Values estimated by a neural network for known or invented materials (not first-principles results).

With ML-r2SCAN+rVV10 with HSE06 band edges, we obtain for hexagonal Na3As(0001) on a hexagonal TlInS2(0001) substrate a valence offset (film less substrate) of 0.39 eV.
With ML-r2SCAN+rVV10 with HSE06 band edges, we obtain for Pa-3 RuSe2(100) on F-43m InP(110) a valence offset (film less substrate) of -0.32 eV.
With ML-r2SCAN+rVV10 with HSE06 band edges, we obtain for trigonal Hf2N2S(01-11) on a hexagonal CdSe(11-20) substrate a valence offset (film less substrate) of 0.35 eV.
With ML-r2SCAN+rVV10 with HSE06 band edges, we obtain for P-3m1 SnS2(0001) on Pm-3m LaAlO3(110), fit 2 a valence offset (film less substrate) of 0.09 eV.
Calculations on cubic CdSe(100) on a monoclinic ZrO2(111) substrate with ML-r2SCAN+rVV10 with HSE06 band edges yield a valence offset (film less substrate) of 2.55 eV.
With ML-r2SCAN+rVV10 with HSE06 band edges, we obtain for rhombohedral InSe(0001) on a cubic Si(110) substrate, fit 4 a valence offset (film less substrate) of 0.13 eV.
With ML-r2SCAN+rVV10 with HSE06 band edges, we obtain for rhombohedral KDyS2(10-14) on a cubic Sc2O3(110) substrate (remark: 4f levels left out) a valence offset (film less substrate) of 1.76 eV.
With ML-r2SCAN+rVV10 with HSE06 band edges, we obtain for rhombohedral Ba3W2O9(11-23) on a monoclinic Pb2O3(100) substrate a valence offset (film less substrate) of -1.21 eV.
With ML-r2SCAN+rVV10 with HSE06 band edges, we obtain for Pm-3m Sr3BiN(110) on R-3 Y6WO12(01-12) a valence offset (film less substrate) of 3.87 eV.
With ML-r2SCAN+rVV10 with HSE06 band edges, we obtain for cubic Ca3PN(100) on a tetragonal TeO2(101) substrate a valence offset (film less substrate) of 2.65 eV.
Calculations on Pa-3 ZnSe2(100) on P63mc CdBr2(0001) [4H polytype] with ML-r2SCAN+rVV10 with HSE06 band edges yield a valence offset (film less substrate) of 2.57 eV.
With ML-r2SCAN+rVV10 with HSE06 band edges, we obtain for tetragonal Ba3In2O6(001) on a cubic GaN(100) substrate a valence offset (film less substrate) of -0.77 eV.
With ML-r2SCAN+rVV10 with HSE06 band edges, we obtain for Pnma MgB4(101) on F-43m AlP(110), fit 3 a valence offset (film less substrate) of 1.76 eV.
Calculations on Cm ScAl3N4(010) [wurtzite (11-20)] on R-3c Al2O3(0001), fit 2 with ML-r2SCAN+rVV10 with HSE06 band edges yield a valence offset (film less substrate) of 1.75 eV.
With ML-r2SCAN+rVV10 with HSE06 band edges, we obtain for Fm-3m CaF2(110) on I-42d CaGeN2(001), fit 2 a valence offset (film less substrate) of -4.53 eV.
Calculations on monoclinic ZrS3(001) on a trigonal BaMg2P2(0001) substrate with ML-r2SCAN+rVV10 with HSE06 band edges yield a valence offset (film less substrate) of -1.43 eV.
With ML-r2SCAN+rVV10 with HSE06 band edges, we obtain for orthorhombic Cu2ZnSiS4(010) on a rhombohedral Ba3P2O8(0001) substrate a valence offset (film less substrate) of -0.15 eV.
Calculations on orthorhombic Sr2Ta2O7(010) on a cubic RuTe2(100) substrate with ML-r2SCAN+rVV10 with HSE06 band edges yield a valence offset (film less substrate) of -1.90 eV.
With ML-r2SCAN+rVV10 with HSE06 band edges, we obtain for tetragonal MgAs4(100) on a cubic La2Zr2O7(110) substrate a valence offset (film less substrate) of 2.98 eV.
Calculations on rhombohedral RbLuO2(10-14) on a cubic ZnAl2O4(110) substrate with ML-r2SCAN+rVV10 with HSE06 band edges yield a valence offset (film less substrate) of 1.40 eV.
Calculations on hexagonal GaS(0001) on an orthorhombic NdBO3(101) substrate with ML-r2SCAN+rVV10 with HSE06 band edges (remark: 4f levels left out) yield a valence offset (film less substrate) of 0.39 eV.
With ML-r2SCAN+rVV10 with HSE06 band edges, we obtain for Fm-3m SnTe(100) on F-43m SiC(100), fit 2 a valence offset (film less substrate) of 2.09 eV.
Calculations on cubic BeS(110) on a trigonal Li2ZrF6(10-10) substrate with ML-r2SCAN+rVV10 with HSE06 band edges yield a valence offset (film less substrate) of 4.70 eV.
With ML-r2SCAN+rVV10 with HSE06 band edges, we obtain for C2/m Ga2O3(100) on P42/mnm SnO2(110) a valence offset (film less substrate) of 0.50 eV.
With ML-r2SCAN+rVV10 with HSE06 band edges, we obtain for rhombohedral NaTmS2(0001) on a trigonal La2O3(0001) substrate (remark: 4f levels left out) a valence offset (film less substrate) of 1.66 eV.
With ML-r2SCAN+rVV10 with HSE06 band edges, we obtain for tetragonal CuPN2(100) on an orthorhombic SnWO4(010) substrate a valence offset (film less substrate) of 0.00 eV.
With ML-r2SCAN+rVV10 with HSE06 band edges, we obtain for R-3m GeSb2Te4(0001) on R3m Ga3PO7(11-20) a valence offset (film less substrate) of 3.13 eV.
With ML-r2SCAN+rVV10 with HSE06 band edges, we obtain for cubic Mg2GeO4(110) on an orthorhombic Bi2MoO6(100) substrate a valence offset (film less substrate) of -0.59 eV.
With ML-r2SCAN+rVV10 with HSE06 band edges, we obtain for rhombohedral NdAlO3(11-20) on a cubic GaAs(100) substrate (remark: 4f levels left out) a valence offset (film less substrate) of -3.76 eV.
Calculations on Cmce LaOS(111) on P63/mmc MoSe2(0001) with ML-r2SCAN+rVV10 with HSE06 band edges yield a valence offset (film less substrate) of 0.79 eV.
With ML-r2SCAN+rVV10 with HSE06 band edges, we obtain for cubic La2Zr2O7(110) on an orthorhombic TaVO5(100) substrate a valence offset (film less substrate) of 1.13 eV.
With ML-r2SCAN+rVV10 with HSE06 band edges, we obtain for cubic C(100) on a cubic LiBr(100) substrate a valence offset (film less substrate) of 0.61 eV.